Values estimated by a neural network for materials that may not exist (not calculations).

crystal, method, remark, ΦBn [eV]
Ru2Si/AlGaAs2(001) stack, ML-r²SCAN with HSE06 band edges, this method failed a lab check, 0.92